A machine-learned model estimated all of the following values to approximate the stated functional; they are not calculations or measurements. Some random noise has been added.

Evaluating the pair binding energy (positive means attraction) for neutral pair from neutral constituents for Cu on Zn's site next to interstitial vanadium in zinc-blende ZnS (F-43m) with ML-HSE06 gives 3.88 eV.
The value we adopt for the ML-r2SCAN minimum segregation energy (interface minus semiconductor interior, at the most favourable site) of the ZrC/SiGe(001) interface with the Nb interstitial (remark: an idealized interface) is -1.1 eV.
ML-HSE06 puts the binding energy of the complex (energy cost of separating the pair) for neutral defects for the Zn(i)-Al(Hf) associate in hafnon (hafnium(IV) silicate) at 6.47 eV.
The predicted pair binding energy (neutral defects, energy cost of separating the pair) for Mg on Ge's site next to interstitial Ti in diamond-cubic Ge (Fd-3m), using ML-HSE06, is 2.2 eV.
At the ML-r2SCAN level, the segregation energy (best interface site versus semiconductor bulk, negative values favour pile-up) for the Pt interstitial at the interface of PtGa2 on Si(111) (remark: an idealized interface) is about -1.69 eV.
The predicted Eb (neutral pair from neutral constituents, positive if bound) for an O interstitial adjacent to a Bi dopant on a Ge site in zinc blende SiGe (modeled as an ordered alloy), using ML-HSE06, is about 0.29 eV.
According to ML-r2SCAN+rVV10, the interfacial work of separation (both surfaces relaxed, impurity retained by the one that binds it more strongly) for β-gallia-type Al2O3(100) coated with Sn(100), with 8.2 atoms of Cl per square nanometre at the boundary (remark: this method failed a lab check: a work of adhesion's change between two substrates) equals 0.34 J/m2.
[ML-r2SCAN] The solute segregation energy (energy with the dopant at its preferred interface site less that with it in the semiconductor) for one C atom in place of a host Si atom in the interfacial region of a-Sc0.9Hf0.1O1.55/Si(001) (remark: an idealized interface; a learned potential made the glass) is about -0.97 eV.
The ML-HSE06 E_bind for neutral defects (positive = bound) for molybdenum on the tungsten site next to tellurium on the sulfur site in 2H-tungsten disulphide is -0.1 eV.
With exchange and correlation described by ML-r2SCAN, the segregation energy per dopant atom for Al on the Si sublattice at an interface site in the a-La2O3/Si(001) stack (remark: an idealized interface; a learned potential made the glass) is -0.9 eV.
The short answer is that the ML-r2SCAN interfacial segregation energy for a substitutional In atom at the interface of Si(001) with an overlayer of Ni2Ga3 (remark: an idealized interface) is about -1.4 eV.
When a vacant site bordered by four Te in substitutional positions in germanium with interstitial Cu attached is treated with ML-HSE06, the sequential binding energy (energy with which the preformed neutral cluster holds one further neutral interstitial) is 1.6 eV.
With exchange and correlation described by ML-HSE06, the binding energy Eb (neutral defects, isolated defects minus complex) for the Cuᵢ–H_Si center in zinc-blende SiGe (an ordered alloy) is about 2.6 eV.
